Surrogate-model predictions

{"formula": "I4/mmm Mn2Au(110) on R-3m CuAlO2(01-12)", "xc": "estimated r2SCAN+rVV10", "remark": "this method failed a lab check: work of separation", "work of separation per unit area [J/m2]": 1.03}
{"formula": "cubic FeCo (110)/hexagonal Nd2O3 (01-11) interface", "xc": "estimated r2SCAN+rVV10", "remark": "this method failed a lab check: work of separation", "work of separation per unit area [J/m2]": 1.59}
{"formula": "bcc K (100)/hexagonal TaS2 (0001) interface", "xc": "estimated r2SCAN+rVV10", "work of separation per unit area [J/m2]": 1.55}
{"formula": "trigonal B2O3 (01-11)/cubic CsAu (110) interface", "xc": "estimated r2SCAN+rVV10", "work of separation per unit area [J/m2]": 0.42}
{"formula": "cubic KBr (100)/monoclinic GdNbO4 (110) interface", "xc": "estimated r2SCAN+rVV10", "work of separation per unit area [J/m2]": 0.58}
{"formula": "fcc Pd (100)/sillenite Bi12SiO20 (110) interface", "xc": "estimated r2SCAN+rVV10", "remark": "this method failed a lab check: work of separation", "work of separation per unit area [J/m2]": 1.32}
{"formula": "bcc V (110)/chalcopyrite CuInTe2 (110) interface", "xc": "estimated r2SCAN+rVV10", "remark": "this method failed a lab check: work of separation", "work of separation per unit area [J/m2]": 2.23}
{"formula": "Ca (001)/CaF2 (110) (fluorite structure)", "xc": "estimated r2SCAN+rVV10", "remark": "this method failed a lab check: a work of adhesion's change between two substrates", "interface separation energy [J/m2]": 0.6}
{"formula": "F-43m GaSb(100) on Fmmm Cs2P3(111)", "xc": "estimated r2SCAN+rVV10", "work of separation per unit area [J/m2]": 0.48}
{"formula": "α-Ti2Se (010)/trigonal CaMg2N2 (0001) interface", "xc": "estimated r2SCAN+rVV10", "remark": "this method failed a lab check: work of separation", "work of separation per unit area [J/m2]": 1.79}
{"formula": "face-centered cubic Ag (111)/cubic SrHg (111) interface", "xc": "estimated r2SCAN+rVV10", "work of separation per unit area [J/m2]": 1.6}
{"formula": "Pm-3n V3Ge(100) on P4/mmm Ba2Nb5O9(001)", "xc": "estimated r2SCAN+rVV10", "work of separation per unit area [J/m2]": 2.09}
{"formula": "NaTl-type LiGa (111)/cubic NbN (100) interface", "xc": "estimated r2SCAN+rVV10", "work of separation per unit area [J/m2]": 1.45}
{"formula": "cubic CuCl (100)/cubic PbTiO3 (100) interface", "xc": "estimated r2SCAN+rVV10", "work of separation per unit area [J/m2]": 0.86}
{"formula": "MAX-phase Ti2AlN (0001)/hexagonal WC (11-20) interface", "xc": "estimated r2SCAN+rVV10", "work of separation per unit area [J/m2]": 6.24}
{"formula": "β-W (111)/cubic LuMg (100) interface", "xc": "estimated r2SCAN+rVV10", "work of separation per unit area [J/m2]": 4.25}